Crystal, Space group, Method, Formation energy [eV/atom]
Be2HfN2, R-3m, ML-r2SCAN+rVV10, -1.24
V2Si2O8(OH)2·H2O, P2_12_12, ML-r2SCAN+U+rVV10, -2.12
Ba2Y2In4Ga4AgPt, P-1, ML-r²SCAN, -0.62
Sc6TaNb3In2Ga2B4, P3m1, ML-r²SCAN, -0.56
Sc2Mn3Cd3Pb8S17, P-1, ML-r2SCAN+rVV10, -0.98
C7N5, C2/m, ML-r²SCAN, 0.26
GeS2, R-3m, ML-r2SCAN+D4, -0.28
NiIrCuAu, F-43m, ML-r²SCAN, 0.16
Ga4Pt4BeNb3, P-43m, ML-r²SCAN, -0.66
NaLiMnH4, Amm2, ML-r2SCAN+U, -0.26
CsLa2LiS4, Cmcm, ML-r2SCAN+rVV10, -2.18
Al2VS, I-42d, ML-HSE06+D3, -0.43
Hf2Au, I4/mmm, ML-r²SCAN, -0.48
Ba2TiGeP4, C2/c, ML-r²SCAN, -0.95
Fr12Cs4Rb3InCl20, P1, ML-r2SCAN+rVV10, -2.13
CaEu(OH)2Br2, P3m1, ML-r²SCAN, -2.16